Approximate values: calculated results with some random noise added.

The approximate HSE06 number for the binding energy (positive if they attract) (between neutral defects) of O on C's site next to a vacancy of C in C (Fd-3m) is about 5.36 eV.
If you need the transition level below conduction band (+2/+1) for the gold-germanium pair (Au_Si–Ge_Si) in Si-I (remark: at or just beyond a band edge in HSE06), approximate HSE06 gives about 1.8 eV.
The approximate HSE06 partition energy (inside Al0.5Ga0.5As less inside GaAs) for Zn_Al or Zn_Ga at the Al0.5Ga0.5As/GaAs(001) interface (2D concentration of 1.56×10¹⁴ atoms per cm²) is about 0.15 eV.
The value we adopt for the approximate r²SCAN transition level above valence band (+1/0) of the aluminum-vacancy pair (Al_Hf–V_O) in HfO2 (#29) is 3.1 eV.
Density functional theory with approximate r²SCAN puts the energy relative to the main interface site (in place of Ge, in the second atomic layer of Si0.5Ge0.5) for Zn in place of Ge or Si at the interface of Si0.5Ge0.5 on Si(110) (1.19×10¹⁴ per cm²) (remark: the alloy is an ordered stand-in) at about 0.0 eV.
Our approximate HSE06 estimate of the binding energy (positive if they attract) (between neutral defects) for the niobium-oxygen pair (Nb_W–O_S) in 2H-WS2 is 0.06 eV.
The approximate HSE06 result for the binding energy (positive if they attract) (between neutral defects) of the scandium-vacancy pair (Sc_Si–V_Si) in 4H-SiC (#186) (remark: Sc_Si–v_Si(0) can rearrange into a lower defect; the host may rearrange around Sc_Si–v_Si(0); Sc_Si–v_Si can rearrange into a lower defect; v_Si can rearrange into a lower defect) is about 1.24 eV.
Approximate r2SCAN+rVV10 with HSE06 band edges puts the hole barrier from the lower sheet into the upper for Mo0.5W0.5Te2 on MoTe2 (remark: this method failed a lab check: barrier for holes) at about 0.02 eV.
For the carbon-vacancy pair (C_O–V_O) in ordered Hf0.5Zr0.5O2 (#7, ordered alloy), we find the approximate r²SCAN metastable transition level above valence band (+5/+4) to be about 1.66 eV.
The predicted hole barrier for Mn3La on amorphous ZrO2 (remark: a learned potential made the glass; doubtful), using approximate r2SCAN with HSE06 band edges, is about 4.22 eV.
Turning to the chlorine-vacancy pair (Cl_Te–V_Te) in cubic ZnTe (remark: Cl_Te–v_Te(0) can rearrange into a lower defect; the host may rearrange around Cl_Te–v_Te(0); the host may rearrange around Cl_Te–v_Te(-1)), the approximate r²SCAN metastable transition level above valence band (0/-1) amounts to 0.2 eV.
